Estimates, from a fitted model

For each compound: ML-estimated highest optical phonon frequency [cm^-1]; ML-estimated bulk modulus K [GPa]; ML-estimated thermal conductivity [W/(m K)]; ML-estimated formation enthalpy per atom [eV/atom]
CuAl0.9Ga0.1O2: 790 190 6.2 -2.3
Cd2HfO4 [Pnma]: 643 160 2.74 -2.4
Ba2 Ni1 O6 Se1: 787 90 2.48 -2.1
B3 O6 Yb1: 1458 130 8.1 -3.1
Ir1 Te4 W1: 237 46 2.55 -0.16
Ag1 Bi1 Br6 Na2 [Fm-3m]: 187 21 0.303 -1.1
C12 I10 O1: 1657 12 1.70 0.24
I7ClF4: 422 11 0.63 -0.64
caesium aluminium hydride (CsAlH4): 1809 9 2.22 -0.31
Ca0.4Mn2.6O4 [Fd-3m]: 650 180 3.64 -2.2
Cs1 N1 Se1 Zr1: 691 49 1.85 -1.5
La2CaTa2N6: 821 150 2.63 -1.5
Co2H3CS2O10: 2614 48 2.34 -1.3
Co0.86Ni0.14S2: 428 100 6.5 -0.51
Cr2 K3 Li1 O8: 965 29 1.76 -2.1
Dy3 O6 Y1: 614 150 6.5 -3.9
B4 Bi1 Ga3 O12: 1323 160 3.26 -2.3
PtSi0.5Sn0.5: 353 170 29.3 -0.59
CsNb3Cd2O10: 895 100 1.22 -2.5
Cs2NaBF6: 918 28 0.91 -3.2
Ca1 Eu1 Se4 Si1 [P21/m]: 415 39 1.15 -1.6
Eu2Lu2Co2O9: 683 150 3.99 -2.9
Na0.85Cs0.15Br: 155 19 1.28 -1.9
Er1.7Fe0.3Ir2O7: 723 200 4.22 -2.2
KB5W2: 916 180 23.6 -0.25
B0.2C0.8: 1524 300 179 0.12
Eu1 Ni2 Te3: 219 51 4.67 -0.74
Cl6 P1 Rb1: 484 10 0.84 -1.1
C2 Gd2 Ge1 O8: 1420 110 2.35 -2.5
Ag1 O4 Te1: 748 80 4.60 -0.74
F8 I1 K2 Sb1: 616 20 0.79 -2.4
Sr2RhSi3: 428 65 11.2 -0.66